Predictions of a model fitted to DFT for possibly hypothetical materials (not first-principles results)

With ML-DFT-r2SCAN, we obtain for trigonal Ba<sub>3</sub>Sr<sub>4</sub>NiP<sub>2</sub>Au<sub>7</sub> in P3m1 an absorption cross section per particle volume (C<sub>abs</sub>/V) for a small sphere immersed in water, 700 to 1350 nm of 7.59 μm²/μm³. With ML-DFT-r2SCAN, we obtain for cubic Ti<sub>4</sub>Rh<sub>7</sub>Ge<sub>6</sub> in Im-3m an absorption cross section per particle volume (C<sub>abs</sub>/V) for a small sphere immersed in water, 700 to 1350 nm of 2.83 μm²/μm³. Calculations on tetragonal ScFe<sub>5</sub>B<sub>2</sub> in I-42m with ML-DFT-r2SCAN yield an absorption cross section per particle volume (C<sub>abs</sub>/V) for a small sphere immersed in water, 700 to 1350 nm of 4.44 μm²/μm³. With ML-DFT-r2SCAN, we obtain for monoclinic La<sub>3</sub>Au<sub>7</sub>Ga<sub>4</sub> in C2/m an absorption cross section per particle volume (C<sub>abs</sub>/V) for a small sphere immersed in water, 700 to 1350 nm of 4.94 μm²/μm³. Calculations on hexagonal Ta<sub>2</sub>ZrAlSn<sub>8</sub> in P6/mmm with ML-DFT-r2SCAN yield an absorption cross section per particle volume (C<sub>abs</sub>/V) for a small sphere immersed in water, 700 to 1350 nm of 3.62 μm²/μm³. Calculations on Mg3SiAg2Ru9Pt in R3m with ML-r2SCAN+rVV10 yield an absorption cross section per particle volume (C<sub>abs</sub>/V) for a small sphere immersed in water, 700 to 1350 nm of 2.81 μm²/μm³. With ML-DFT-r2SCAN, we obtain for orthorhombic La<sub>2</sub>GeSi<sub>3</sub> in Fmmm an absorption cross section per particle volume (C<sub>abs</sub>/V) for a small sphere immersed in water, 700 to 1350 nm of 4.26 μm²/μm³. With ML-DFT-r2SCAN, we obtain for Ba2Au4Ga3Sn in P-4m2 an absorption cross section per particle volume (C<sub>abs</sub>/V) for a small sphere immersed in water, 700 to 1350 nm of 4.74 μm²/μm³. With ML-DFT-r2SCAN, we obtain for TiN in Fm-3m an absorption cross section per particle volume (C<sub>abs</sub>/V) for a small sphere immersed in water, 700 to 1350 nm of 1.56 μm²/μm³. With ML-DFT-r2SCAN, we obtain for rhombohedral Zr<sub>4</sub>RuRh<sub>2</sub> in R-3m an absorption cross section per particle volume (C<sub>abs</sub>/V) for a small sphere immersed in water, 700 to 1350 nm of 5.31 μm²/μm³. Calculations on trigonal La<sub>35</sub>Mg<sub>5</sub>Al<sub>28</sub>Zn<sub>3</sub>Au<sub>7</sub> in P3m1 with ML-DFT-r2SCAN yield an absorption cross section per particle volume (C<sub>abs</sub>/V) for a small sphere immersed in water, 700 to 1350 nm of 4.25 μm²/μm³. Calculations on Ba5Mg2Al6AgAu in Pmn21 with ML-DFT-r2SCAN yield an absorption cross section per particle volume (C<sub>abs</sub>/V) for a small sphere immersed in water, 700 to 1350 nm of 5.62 μm²/μm³. Calculations on hexagonal YFeSn in P6<sub>3</sub>/mmc with ML-DFT-r2SCAN yield an absorption cross section per particle volume (C<sub>abs</sub>/V) for a small sphere immersed in water, 700 to 1350 nm of 6.13 μm²/μm³. Calculations on NbTaNi2 in P4/mmm with ML-DFT-r2SCAN yield an absorption cross section per particle volume (C<sub>abs</sub>/V) for a small sphere immersed in water, 700 to 1350 nm of 3.70 μm²/μm³. Calculations on Y3Mn7Fe7Re3B4 in R-3m with ML-DFT-r2SCAN yield an absorption cross section per particle volume (C<sub>abs</sub>/V) for a small sphere immersed in water, 700 to 1350 nm of 4.09 μm²/μm³. Calculations on orthorhombic Y<sub>2</sub>RhMn<sub>3</sub> in Pmm2 with ML-DFT-r2SCAN yield an absorption cross section per particle volume (C<sub>abs</sub>/V) for a small sphere immersed in water, 700 to 1350 nm of 5.27 μm²/μm³. Calculations on monoclinic Ni<sub>2</sub>V<sub>2</sub>C<sub>3</sub> in C2/m with ML-DFT-r2SCAN yield an absorption cross section per particle volume (C<sub>abs</sub>/V) for a small sphere immersed in water, 700 to 1350 nm of 4.72 μm²/μm³. With ML-DFT-r2SCAN, we obtain for tetragonal Rh<sub>4</sub>CoAl<sub>5</sub> in P4/mmm an absorption cross section per particle volume (C<sub>abs</sub>/V) for a small sphere immersed in water, 700 to 1350 nm of 6.77 μm²/μm³. With ML-DFT-r2SCAN, we obtain for Zr3RhC4 in Immm an absorption cross section per particle volume (C<sub>abs</sub>/V) for a small sphere immersed in water, 700 to 1350 nm of 5.40 μm²/μm³. Calculations on Hf3Ir4Si13 in Pm-3n with ML-DFT-r2SCAN yield an absorption cross section per particle volume (C<sub>abs</sub>/V) for a small sphere immersed in water, 700 to 1350 nm of 3.63 μm²/μm³. With ML-DFT-r2SCAN, we obtain for BaLaZn2 in Amm2 an absorption cross section per particle volume (C<sub>abs</sub>/V) for a small sphere immersed in water, 700 to 1350 nm of 5.87 μm²/μm³. With ML-r2SCAN+rVV10, we obtain for hexagonal La<sub>4</sub>Eu<sub>5</sub>As<sub>3</sub>P<sub>3</sub> in P6<sub>3</sub>/mcm an absorption cross section per particle volume (C<sub>abs</sub>/V) for a small sphere immersed in water, 700 to 1350 nm of 5.95 μm²/μm³. Calculations on orthorhombic Nb<sub>2</sub>V<sub>3</sub>Cu<sub>9</sub>B<sub>4</sub> in Pmmn with ML-DFT-r2SCAN yield an absorption cross section per particle volume (C<sub>abs</sub>/V) for a small sphere immersed in water, 700 to 1350 nm of 4.38 μm²/μm³. Calculations on Mn3V3Au in P6/mmm with ML-DFT-r2SCAN yield an absorption cross section per particle volume (C<sub>abs</sub>/V) for a small sphere immersed in water, 700 to 1350 nm of 4.38 μm²/μm³. With ML-DFT-r2SCAN, we obtain for cubic YLaRh<sub>2</sub> in Fm-3m an absorption cross section per particle volume (C<sub>abs</sub>/V) for a small sphere immersed in water, 700 to 1350 nm of 6.25 μm²/μm³. With ML-DFT-r2SCAN, we obtain for trigonal Ag<sub>2</sub>Cu<sub>3</sub>In in P-31m an absorption cross section per particle volume (C<sub>abs</sub>/V) for a small sphere immersed in water, 700 to 1350 nm of 1.10 μm²/μm³. With ML-DFT-r2SCAN, we obtain for orthorhombic SrCu<sub>2</sub>Os<sub>10</sub> in Fmmm an absorption cross section per particle volume (C<sub>abs</sub>/V) for a small sphere immersed in water, 700 to 1350 nm of 3.16 μm²/μm³. With ML-DFT-r2SCAN, we obtain for hexagonal Ba<sub>3</sub>Cu<sub>2</sub>Sr<sub>4</sub> in P-6m2 an absorption cross section per particle volume (C<sub>abs</sub>/V) for a small sphere immersed in water, 700 to 1350 nm of 7.68 μm²/μm³. Calculations on orthorhombic Ni<sub>2</sub>OSe in Cmc2<sub>1</sub> with ML-DFT-r2SCAN yield an absorption cross section per particle volume (C<sub>abs</sub>/V) for a small sphere immersed in water, 700 to 1350 nm of 6.21 μm²/μm³. Calculations on orthorhombic Sc<sub>4</sub>Mn<sub>2</sub>Si<sub>2</sub>CO in Immm with ML-DFT-r2SCAN yield an absorption cross section per particle volume (C<sub>abs</sub>/V) for a small sphere immersed in water, 700 to 1350 nm of 5.62 μm²/μm³. With ML-DFT-r2SCAN, we obtain for tetragonal BaPd<sub>4</sub>As<sub>3</sub> in P4/mmm an absorption cross section per particle volume (C<sub>abs</sub>/V) for a small sphere immersed in water, 700 to 1350 nm of 6.00 μm²/μm³. With ML-DFT-r2SCAN, we obtain for tetragonal Sc<sub>3</sub>ZnGa<sub>12</sub> in P4/mmm an absorption cross section per particle volume (C<sub>abs</sub>/V) for a small sphere immersed in water, 700 to 1350 nm of 2.25 μm²/μm³.